Machine-learning estimates, not calculations

Task: estimate the ML-r2SCAN+rVV10 result for a film of polar orthorhombic ZrO$_{2}$ (100) on hexagonal CdSe (11$\bar{2}$0).
Answer: work of separation 0.49 J/m²

Q: What does ML-r2SCAN+rVV10 give for a film of tetragonal PbTiO$_{3}$ (100) on AlInAs$_{2}$ (100) [zincblende (110)]?
A: The work of separation is 1 J/m².